Estimates, from a fitted model

# ML-estimated Debye temperature [kelvin]; ML-estimated formation enthalpy [eV/atom]; ML-estimated hardness H [GPa]; ML-estimated thermal conductivity [W/(m K)]; ML-estimated Young's modulus [gigapascals]
Pd$_{17}$Li$_{15}$ 294 -0.41 1.82 179 88
YbMn$_{5}$O$_{8}$ 449 -2.3 8.7 3.23 146
Sr2N3 337 -0.61 3.60 2.80 81
Tm$_{0.89}$Sc$_{0.11}$MnSi 358 -0.64 6.9 3.03 156
SrSn$_{3}$ 196 -0.49 1.31 12.7 53
MgBi 159 -0.27 1.02 16.2 40.3
PSi$_{3}$ [#165] 507 -0.13 8.2 18.3 127
In$_{8}$GaP$_{7}$ 284 -0.31 4.44 5.4 82
SnAu$_{2}$ 161 -0.12 2.14 27.6 72
Ce5Ge2Ir 177 -0.77 3.36 0.95 63
ScNi$_{2}$Pt$_{3}$ [#99] 303 -0.54 4.73 35.2 213
Pr$_{0.98}$Sb$_{0.0162}$Bi$_{0.7938}$O$_{1.21}$ 217 -2.5 3.59 8.0 75
SrCu2As1.7Sb0.3 229 -0.58 2.51 12.3 69
YIrC 316 -0.61 7.9 12.5 166
Ce$_{3}$Ti 154 -0.07 0.65 7.6 40.7
TiAgSe$_{2}$ 207 -0.9 1.51 0.72 65
ZrAgHg2 199 -0.22 1.87 21.8 96
Ca2GeS4 313 -1.6 2.64 2.40 53
Mn0.85Zr0.15 407 -0.14 6.8 6.3 175
Zn$_{2}$Si 413 -0.06 6.0 8.5 125
KFe$_{2}$P$_{2}$ 341 -0.56 4.81 7.0 86
Ir$_{0.9}$Sb$_{0.84}$Se$_{0.85}$Te$_{0.15}$ 298 -0.53 10.0 6.0 194
ZrNiAu$_{2}$ [#225] 225 -0.53 3.35 15.8 135
C$_{6}$H$_{9}$O$_{2}$F$_{3}$ 288 -0.64 1.25 1.94 14.7